Estimates from a network trained on simulations for materials that may not exist (not calculations):

compound, method, remark, hole barrier from the first layer into the second [eV]
"junction between In0.5Al0.5As0.5625P0.4375 and In0.25Al0.5Ga0.25Sb, (001) orientation, at the in-plane lattice constant of InP", ML-HSE06+SOC, this method failed a lab check, -1.1
"junction between In0.9375Al0.0625As0.375P0.625 and InAlAs (In fraction 0.25), (001) orientation, at the in-plane lattice constant of InP", ML-HSE06+SOC, this method failed a lab check, 0.1